Machine-learning estimates, not calculations

When Fe(100) grown on rhombohedral Al2O3(11-23) is calculated with ML-r2SCAN+rVV10 (remark: this method failed a lab check: work of separation), the W_sep is 1.58 J m⁻².

We ran ML-r2SCAN+rVV10 on Fm-3m Ca(110) on P3221 SiO2(01-11) (remark: this method failed a lab check: work of separation) and found that its W_sep is 2.36 J m⁻².